# Properties predicted by machine learning (not calculations)

Task: estimate the ML-r2SCAN meta-GGA result for tetragonal InRh2Y5 (#140).
Answer: interband ε2 (1 eV) 36.1

Task: estimate the ML-r2SCAN+rVV10 result for monoclinic GdCeBa2Te4Se4 (#8).
Answer: log moment slope with log volume -0.01

Task: estimate the ML-r2SCAN+U+rVV10 result for monoclinic MoIrCa2O6 (#11).
Answer: lead of parallel spins over the best other order -21 meV per magnetic atom

Q: What does ML-r2SCAN meta-GGA give for BaCd2(CO3)2F2 (Cmcm)?
A: The mean phonon frequency is 452 cm-1.

Task: estimate the ML-r2SCAN meta-GGA result for tetragonal AuPd2Al5Y4La4 (#123).
Answer: interband ε2 (3 eV) 11.1

Task: estimate the ML-r2SCAN meta-GGA result for monoclinic Ga3NiCa2 (#8).
Answer: universal anisotropy index 0.50

Task: estimate the ML-r2SCAN meta-GGA result for tetragonal Rh4PdSc2Si2 (#139).
Answer: wavelength (dip in reflectance) 511 nm

Q: What does ML-r2SCAN meta-GGA give for monoclinic MgCaSr4Te2O12 (#14)?
A: The bulk over shear modulus is 1.77.